Formula & Space group & System & Functional & Remark & Ionization energy [eV] \\
\hline
TiZrO2S2 & Pmma, orthorhombic & (111) slab & ML-DFT (r2SCAN) & - & 6.4 \\
Hg3SeS2 & Pnma, orthorhombic & (010) slab & ML-r²SCAN+rVV10 & - & 5.6 \\
CsCl-type KF & - & (211) slab & ML-DFT (r2SCAN) & - & 6.1 \\
BaLaScZrO6 & Pc & (110) surface & ML-r²SCAN+rVV10 & - & 5.0 \\
CrSeCl & Pmmn & (001) surface & ML-r²SCAN+rVV10 & - & 6.4 \\
NaCdAs & P4/nmm, tetragonal & (110) slab & ML-r²SCAN+rVV10 & - & 3.8 \\
Sb2AsCl3O3 & Pbca, orthorhombic & (001) slab & ML-r²SCAN+rVV10 & - & 7.1 \\
MnTiO3 & R3c, rhombohedral & (11-20) slab & ML-DFT (r2SCAN) & - & 5.5 \\
Ag2ScBiS4 & I41/a & (114) surface & ML-DFT (r2SCAN) & - & 5.2 \\
AcAl4N5 & I-4 & (120) surface & ML-DFT (r2SCAN) & - & 3.8 \\
Gd3Ti12B3H4O35 & Pbcn, orthorhombic & (021) slab & ML-DFT (r2SCAN) & - & 7.0 \\
Sr3ZnO4 & Cmmm, orthorhombic & (010) slab & ML-DFT (r2SCAN) & - & 3.8 \\
LuInBr6 & Pmn21, orthorhombic & (100) slab & ML-DFT (r2SCAN) & - & 7.4 \\
GaSbScP & Cc, monoclinic & (010) slab & ML-r²SCAN+rVV10 & - & 4.8 \\
BeCN2 & P42/mmc & (100) surface & ML-r²SCAN+rVV10 & - & 6.0 \\
Cd8In7Al8SbO32 & C2/m, monoclinic & (021) slab & ML-DFT (r2SCAN) & - & 5.1 \\
Ca6Ga2O8(NH2)F & C2, monoclinic & (10-1) slab & ML-DFT (r2SCAN) & - & 4.6 \\
orthorhombic SrHfO3 & Pnma, orthorhombic & (100) slab & ML-r²SCAN+rVV10 & - & 6.1 \\
Ba4TeSe3 & R3m & (11-20) surface & ML-r²SCAN+rVV10 & - & 4.4 \\
CsNdTeSe & R3m, rhombohedral & (11-20) slab & ML-DFT (r2SCAN) & 4f levels left out & 4.3 \\
SrZnSbH & P3m1, trigonal & (11-21) slab & ML-DFT (r2SCAN) & - & 4.2 \\
Ag2CdSiSe3S & P1 & (11-1) surface & ML-r²SCAN+rVV10 & - & 5.7 \\
Ca3HfZr3Si6Mo2O29 & P-1, triclinic & (010) slab & ML-DFT (r2SCAN) & - & 7.1 \\
AlIn7Ga7Cl31 & C2 & (100) surface & ML-DFT (r2SCAN) & - & 6.8 \\
LaNbO4 & I41/amd, tetragonal & (001) slab & ML-DFT (r2SCAN) & - & 7.3 \\
Be3AlN3 & P63/mmc & (10-10) surface & ML-DFT (r2SCAN) & - & 5.0 \\
LiLa4Si3HO13 & I-43d, cubic & (211) slab & ML-DFT (r2SCAN) & - & 5.7 \\
Na4AlSi7ON11 & P31 & (0001) surface & ML-DFT (r2SCAN) & - & 3.8 \\
Cu6WO6F6 & R-3, rhombohedral & (0001) slab & ML-r²SCAN+rVV10 & - & 7.1 \\
AgCd2AlSe4 & I-42m, tetragonal & (102) slab & ML-r²SCAN+rVV10 & - & 5.9 \\
Tl2Mg2O5 & C2/m & (001) surface & ML-DFT (r2SCAN) & - & 6.2 \\
ScAsO4 & I41/a & (001) surface & ML-DFT (r2SCAN) & - & 8.2 \\